Please note that all values here are machine-learned estimates of the indicated method's results, not actual calculations or measurements. Some random noise has been added.

Turning to an interstitial O atom where TiPdGe meets SiGe(001) (remark: an idealized interface), the estimated r2SCAN interfacial segregation energy amounts to -0.65 eV.
For O substituting for Si adjacent to one Zn atom in place of a host Si atom in SiGe, ordered as zinc blende (the real alloy is random), estimated HSE06 gives the neutral complex binding energy as about 1.21 eV.
If you need the pair binding energy for the W interstitial and one Al atom in place of a host Ge atom side by side in rutile GeO2 (remark: all defects neutral), estimated HSE06 gives 4.1 eV.
For a system consisting of Al on a host lattice site sitting between the Rh2Ge film and the Si(001) surface (remark: an idealized interface), the estimated r2SCAN energy of segregation (dopant at the optimal interface site minus dopant in the semiconductor) is about -1.7 eV.
